Machine-learning estimates, not calculations

Within surrogate r²SCAN+rVV10, rhombohedral KErTe2(10-14) on top of cubic ScNiBi(110) is found to have a work of separation of 1 J/m².
P21212 Pd7Se4(010) on P-6m2 InSe(0001) was studied in surrogate r²SCAN+rVV10 (remark: this method failed a lab check: work of separation), where its work of separation equals 0.7 J/m².
Within surrogate r²SCAN+rVV10, hexagonal yttrium disilicide (10-11) on top of orthorhombic Pd3S(001) is found to have a work of separation of 2.7 J/m².
Within surrogate r²SCAN+rVV10, cubic Co2FeAl(110) on top of cubic potassium iodide (110) (remark: this method failed a lab check: work of separation) is found to have a work of separation of 0.6 J/m².
tetragonal VNi3(112) on top of cubic lithium(100) was studied in surrogate r²SCAN+rVV10, where its work of separation equals 2.2 J/m².
cubic ZrIr3(100) on top of orthorhombic molybdenum diphosphide (010) was studied in surrogate r²SCAN+rVV10, where its work of separation equals 3.8 J/m².
Within surrogate r²SCAN+rVV10, cubic SrMg(111) on top of hexagonal molybdenum diselenide (0001) (remark: this method failed a lab check: work of separation) is found to have a work of separation of 0.9 J/m².
Fd-3m MgCu2(110) on F-43m AlAs(110) was studied in surrogate r²SCAN+rVV10 (remark: this method failed a lab check: work of separation), where its work of separation equals 1.7 J/m².
Within surrogate r²SCAN+rVV10, cubic Pd3Sn(100) on top of hexagonal beryllium oxide (10-10) (remark: this method failed a lab check: work of separation) is found to have a work of separation of 1.2 J/m².
orthorhombic Y3Ge4(001) on top of orthorhombic SrSn(001) was studied in surrogate r²SCAN+rVV10, where its work of separation equals 1 J/m².
Within surrogate r²SCAN+rVV10, I4/mmm Pt2Si(101) on Pnma BaBr2(100) (remark: this method failed a lab check: work of separation) is found to have a work of separation of 0.5 J/m².
Within surrogate r²SCAN+rVV10, cubic lanthanum monosulfide (100) on top of cubic Co2MnSi(111) is found to have a work of separation of 2.3 J/m².
Within surrogate r²SCAN+rVV10, R-3m MoB2(01-12) on F-43m ZnTe(110) (remark: this method failed a lab check: work of separation) is found to have a work of separation of 1.2 J/m².
Within surrogate r²SCAN+rVV10, R-3m NaErS2(0001) on R-3m RbHoS2(0001) is found to have a work of separation of 1.2 J/m².
tetragonal AgLaOS(001) on top of cubic strontium fluoride (111) was studied in surrogate r²SCAN+rVV10, where its work of separation equals 0.4 J/m².
cubic PdGa(100) on top of tetragonal dimolybdenum nitride (001) was studied in surrogate r²SCAN+rVV10, where its work of separation equals 2.5 J/m².
tungsten(111) (Pm-3n) on top of cubic vanadium(111) was studied in surrogate r²SCAN+rVV10, where its work of separation equals 6.9 J/m².
Pm-3m ErMg(100) on P21/c La2Si2O7(011) was studied in surrogate r²SCAN+rVV10 (remark: this method failed a lab check: work of separation), where its work of separation equals 1.6 J/m².
titanium disilicide (111) (Fddd) on top of tetragonal strontium disulfide (100) was studied in surrogate r²SCAN+rVV10 (remark: this method failed a lab check: work of separation), where its work of separation equals 1.5 J/m².
Within surrogate r²SCAN+rVV10, hexagonal titanium diboride (0001) on top of hexagonal titanium aluminum carbide 312 (0001) is found to have a work of separation of 8.2 J/m².
Within surrogate r²SCAN+rVV10, the strontium(111)/silicon nitride (10−10) (β-silicon nitride structure) interface (remark: this method failed its lab check) is found to have a work of separation of 1.4 J/m².
Within surrogate r²SCAN+rVV10, rhombohedral PdCoO2(01-12) on top of orthorhombic chrome carbide (101) is found to have a work of separation of 3.3 J/m².
the copper(001)/C-ended Ti3AlC(001) (antiperovskite type) interface was studied in surrogate r²SCAN+rVV10 (remark: this method has passed no lab check, and failed one on pairs that react), where its work of separation equals 2.9 J/m².
P42/mnm Ti2N(111) on Pm-3m ErMg(100) was studied in surrogate r²SCAN+rVV10, where its work of separation equals 2.9 J/m².